Machine-learning estimates, not calculations

## Fm-3m SrS(100)/P-62m CaAgP(10-10)
estimated r2SCAN+rVV10 results
work of separation W_sep: 0.8 J/m^2

## P63/mmc V2AlC(0001) on Fm-3m K2PdCl6(111)
estimated r2SCAN+rVV10 results
remark: this method failed a lab check: work of separation
work of separation W_sep: 2.45 J/m^2

## P6₃/mmc Cr₂AlC(0001)/Pm-3m TbHg(111)
estimated r2SCAN+rVV10 results
work of separation W_sep: 3.29 J/m^2

## Pnma TlF3(010) on P-4m2 CdZnTe2(112) [zincblende (110)]
estimated r2SCAN+rVV10 results
work of separation W_sep: 0.9 J/m^2

## Al(111) on MoSi-ended Mo3Si(001) (A15 structure)
estimated r2SCAN+rVV10 results
remark: this method has passed no lab check, and failed one on pairs that react
work of separation W_sep: 3.16 J/m^2

## I-42m V₃S(110)/P4/mmm SrNb₄O₆(001)
estimated r2SCAN+rVV10 results
work of separation W_sep: 1.63 J/m^2

## Fd-3m LaRh₂(100)/Fd-3m LuIr₂(100)
estimated r2SCAN+rVV10 results
work of separation W_sep: 4.57 J/m^2

## I4/mmm HfH₂(112)/R-3c Al₂O₃(0001)
estimated r2SCAN+rVV10 results
remark: this method failed a lab check: work of separation
work of separation W_sep: 1.91 J/m^2

## I4/mmm CaO₂(001)/P-3m1 BaMg₂Sb₂(10-11)
estimated r2SCAN+rVV10 results
work of separation W_sep: 0.61 J/m^2

## P63/mmc InGaO3(0001) on Pm-3m KTaO3(100)
estimated r2SCAN+rVV10 results
work of separation W_sep: 1.11 J/m^2

## Fm-3m PbTe(111)/P-42₁m BaTe₃(101)
estimated r2SCAN+rVV10 results
work of separation W_sep: 0.44 J/m^2

## P63/mcm Mn5Ge3(10-10) on Pm-3m CoGa(110)
estimated r2SCAN+rVV10 results
work of separation W_sep: 2.93 J/m^2

## Pm-3m TbMg(100) on Ibam SiS2(010)
estimated r2SCAN+rVV10 results
remark: this method failed a lab check: work of separation
work of separation W_sep: 2.35 J/m^2

## Immm Nb₃B₄(001)/P4₂/mnm MgSb₂O₆(100)
estimated r2SCAN+rVV10 results
remark: this method failed a lab check: work of separation
work of separation W_sep: 3.82 J/m^2

## Fm-3m La(111)/Fm-3m RbCl(100)
estimated r2SCAN+rVV10 results
remark: this method failed a lab check: work of separation
work of separation W_sep: 0.35 J/m^2

## I4/mmm OsAl₂(001)/R-3m CsICl₂(01-12)
estimated r2SCAN+rVV10 results
work of separation W_sep: 1.55 J/m^2